Estimates, from a fitted model

Keep in mind that the ML-estimated thermal conductivity κ of KYTi2O6 is 2.8 W/(m K).
Keep in mind that the ML-estimated thermal conductivity κ of Ba4.76Nd0.24P3O12F is 1.6 W/(m K).
Keep in mind that the ML-estimated thermal conductivity κ of V6FeTe2 is 3.9 W/(m K).
Keep in mind that the ML-estimated band gap of Rb3In2Br9 is 2.70 eV.
Keep in mind that the ML-estimated enthalpy of formation from the elements of Gd2O5 is -2.8 eV/at..
Keep in mind that the ML-estimated highest Γ-point phonon frequency of LiRbSe5 is 337 cm⁻¹.
Keep in mind that the ML-estimated band gap of NaCe0.98La0.02S3 is 2.02 eV.
Keep in mind that the ML-estimated melting point of CoSi3 is 1400 kelvins.